Every entry in this file is a machine-learned estimate of what the listed functional would return, not a calculated or measured result. Some random noise has been added.

Modelling Al occupying one Si site at the interface of NiGe on Si(110) (remark: an idealized interface) with ML-estimated r²SCAN, one finds that the dopant segregation energy is about -1.5 eV.
ML-estimated r²SCAN | the Ag(111)/B-ended W2B(001) (CuAl2 type) boundary decorated with F at a dose of 7.6e14 cm^-2 (remark: not checked against measurements) | relaxed interfacial work of separation | 0.93 J m⁻²
For a system consisting of the Fe(110)/Hf-ended SrHfO3(010) (orthorhombic perovskite type) stack with Cl impurities at 9.8e14 cm⁻² between the layers (remark: not checked against measurements), the ML-estimated r²SCAN relaxed adhesion energy (work per area to split the interface, minimized over which surface keeps the impurity) is about 0.2 J m⁻².
Next is Al(111)/TaB(101) (CrB type) with an amount of F equivalent to 0.59 ML between film and substrate (remark: not checked against measurements), where ML-estimated r²SCAN puts the relaxed separation work at 1.7 J m⁻².
Density functional theory with ML-estimated r²SCAN puts the segregation energy for a single S interstitial where a-Sn0.6Zn0.4O1.6 meets Si(001) (remark: an idealized interface; a learned potential made the glass) at -2.1 eV.
